Approximate values from a learned model

At the ML-r2SCAN level, glassy Mo₄₈Fe₃₅B₁₇ (remark: a learned potential made the glass) shows a formation energy E_f of 0.2 eV per atom. According to ML-r2SCAN with HSE06's shift, amorphous B71Ga21Y8 oxide (remark: a learned potential made the glass; this method failed a lab check) has an estimated Tauc gap of 6.2 eV. At the ML-r2SCAN+rVV10 level, BaAu₂P₄(001) on top of SrGd₂O₄(101) (remark: this method failed a lab check) shows an ideal work of separation of 1.1 J m⁻². According to ML-r2SCAN, Au₅Ag₂Ge₃ in P1, #1 has an estimated band gap of 0.0 eV. At the ML-r2SCAN level, TiPd₃Ag in C2/c, #15 shows a shear elastic modulus of 53 GPa. According to ML-RPBE, the (0001) face of Pt₂AuAl₂Te₂ in P3̄m1, #164 has a RPBE-calculated adsorption energy E_ads for OOH of 4.7 eV. At the ML-r2SCAN level, Ga₂Ti₅N₃ in R3̄m, #166 shows a bulk modulus of 187 GPa. According to ML-r2SCAN, SiO₂/HfO₂ (amorphous, oxide dipole layer with Al/Li = 75/25) (remark: a learned potential made the glass; this method failed a lab check; the HfO2 is largely crystalline) has a Vth change of -0.29 V.